- monoclinic CaGe3Se4 (space group Pm, No. 6): ML-DFT (r2SCAN) zero point energy 24.2 meV/atom